Machine-learning estimates, not calculations

Im-3m Nb(110) on Fd-3m Si(110)
functional: surrogate r²SCAN+rVV10
remark: this method failed a lab check: work of separation
ideal work of separation (W_sep): 3.83 J/m2

HfRu(100)/BiI3(0001) junction
functional: surrogate r²SCAN+rVV10
remark: this method failed a lab check: work of separation
ideal work of separation (W_sep): 1.74 J/m2

P42/ncm AuBr(001) on P-3m1 Ba5Ta4O15(0001)
functional: surrogate r²SCAN+rVV10
ideal work of separation (W_sep): 0.26 J/m2

P42/mnm IrO2(101) on P-4m2 Ga2AsP(001) [zincblende (100)]
functional: surrogate r²SCAN+rVV10
remark: this method failed a lab check: work of separation
ideal work of separation (W_sep): 1.58 J/m2

Pm-3m LuMg(111) on I4/mmm Ca4As2O(101)
functional: surrogate r²SCAN+rVV10
remark: this method failed a lab check: work of separation
ideal work of separation (W_sep): 1.47 J/m2

CuAl2(101)/Xe(111) junction
functional: surrogate r²SCAN+rVV10
remark: this method failed a lab check: work of separation
ideal work of separation (W_sep): 0.19 J/m2

Im-3m Na(100) on P3121 BaZnO2(01-12)
functional: surrogate r²SCAN+rVV10
remark: this method failed a lab check: work of separation
ideal work of separation (W_sep): 0.61 J/m2

CaMg2As2(10-11)/SrZn2As2(10-11) junction
functional: surrogate r²SCAN+rVV10
ideal work of separation (W_sep): 1.28 J/m2

YbIn(111)/Mg2Sn(111) junction
functional: surrogate r²SCAN+rVV10
remark: this method failed a lab check: work of separation
ideal work of separation (W_sep): 1.32 J/m2

R3m NiS(11-20) on Pm-3m FeNi3(110)
functional: surrogate r²SCAN+rVV10
ideal work of separation (W_sep): 3.28 J/m2

Pd4Se(001)/HfSi(210) junction
functional: surrogate r²SCAN+rVV10
ideal work of separation (W_sep): 4.08 J/m2

MgF2(100)/BaCu2O2(001) junction
functional: surrogate r²SCAN+rVV10
ideal work of separation (W_sep): 0.59 J/m2

TiSi2(001) (Cmcm)/Sr2Sn(101) junction
functional: surrogate r²SCAN+rVV10
remark: this method failed a lab check: work of separation
ideal work of separation (W_sep): 1.45 J/m2

Ta(110)/InSe(0001) (P-6m2) junction
functional: surrogate r²SCAN+rVV10
remark: this method failed a lab check: work of separation
ideal work of separation (W_sep): 2.21 J/m2

ScGe2(021)/Pt(100) junction
functional: surrogate r²SCAN+rVV10
ideal work of separation (W_sep): 4.08 J/m2

P63/mmc Os(0001) on P-3m1 ZrTe2(0001)
functional: surrogate r²SCAN+rVV10
ideal work of separation (W_sep): 1.21 J/m2

SrMoO4(101)/TcP3(100) junction
functional: surrogate r²SCAN+rVV10
ideal work of separation (W_sep): 0.46 J/m2

LaCuO3(01-12)/IrO2(100) junction
functional: surrogate r²SCAN+rVV10
ideal work of separation (W_sep): 2.47 J/m2

TiC(100)/Hf(0001) junction
functional: surrogate r²SCAN+rVV10
ideal work of separation (W_sep): 3.85 J/m2

BaTe3(001)/LaN(100) junction
functional: surrogate r²SCAN+rVV10
ideal work of separation (W_sep): 0.72 J/m2

TiN(100)/SrMg(111) junction
functional: surrogate r²SCAN+rVV10
ideal work of separation (W_sep): 1.27 J/m2

hexagonal C(0001)/HoTe(100) junction
functional: surrogate r²SCAN+rVV10
ideal work of separation (W_sep): 0.33 J/m2

Zr5Te4(110)/CaIn2P2(10-12) junction
functional: surrogate r²SCAN+rVV10
remark: this method failed a lab check: work of separation
ideal work of separation (W_sep): 0.96 J/m2

NdZn(111)/bcc W(100) junction
functional: surrogate r²SCAN+rVV10
ideal work of separation (W_sep): 3.68 J/m2